Surrogate-model predictions for possibly hypothetical materials (not simulated directly):

Mo2Hf3O12 (#60)
functional: ML-r2SCAN
high-frequency dielectric constant ε_∞: 3.32

SrBiGaO5 (C2/c)
functional: ML-r2SCAN
high-frequency dielectric constant ε_∞: 4.28

AlScZn3SrO7 (#186)
functional: ML-HSE06
high-frequency dielectric constant ε_∞: 3.41

sodium trivanadate (#72)
functional: ML-HSE06
high-frequency dielectric constant ε_∞: 4.28

ordered Mg0.5Zn0.5Al1.5In0.5GeN4 (#7)
functional: ML-HSE06
high-frequency dielectric constant ε_∞: 4.66

calcium magnesium carbonate (#148)
functional: ML-HSE06
high-frequency dielectric constant ε_∞: 2.57

Fe2RaOS2 (#122)
functional: ML-r2SCAN and HSE06
high-frequency dielectric constant ε_∞: 5.95

ordered MgSe0.2S0.8 (#12)
functional: ML-r2SCAN
high-frequency dielectric constant ε_∞: 5.09

potassium silver nitrate (#14)
functional: ML-r2SCAN and HSE06
high-frequency dielectric constant ε_∞: 2.51

Ga5MgCa2As5P2 (#2)
functional: ML-r2SCAN
r2SCAN-calculated ε_inf: 10.9

NiO6F2 (#72)
functional: ML-HSE06
high-frequency dielectric constant ε_∞: 2.42

Al4Sc3Ba9B2N15 (#35)
functional: ML-HSE06
high-frequency dielectric constant ε_∞: 5.20

AlBeMgGeB14 (#14)
functional: ML-HSE06
high-frequency dielectric constant ε_∞: 9.1

Ra2YbPaO6 (Fm-3m)
functional: ML-PBEsol+U
high-frequency dielectric constant ε_∞: 4.45

titanium(IV) nitride (#220)
functional: ML-r2SCAN
high-frequency dielectric constant ε_∞: 16.3

RbMnO4 (Pnma)
functional: ML-HSE06
high-frequency dielectric constant ε_∞: 2.70

Hf7CeO16 (#225)
functional: ML-HSE06
high-frequency dielectric constant ε_∞: 4.75

GaHF4 (#11)
functional: ML-HSE06
high-frequency dielectric constant ε_∞: 2.05

Mo2NiO7 (#4)
functional: ML-HSE06
high-frequency dielectric constant ε_∞: 3.39

α-cobalt sulfate
functional: ML-HSE06
high-frequency dielectric constant ε_∞: 2.92

K3SiO3NH2 (#2)
functional: ML-r2SCAN
high-frequency dielectric constant ε_∞: 2.48

ZnTi2SrO6 (#148)
functional: ML-r2SCAN
high-frequency dielectric constant ε_∞: 4.33

BaGd2MgO5 (P4/mbm)
functional: ML-r2SCAN and HSE06
high-frequency dielectric constant ε_∞: 3.99

C2H5Li2NO6S (#33)
functional: ML-r2SCAN
r2SCAN-calculated ε_inf: 2.32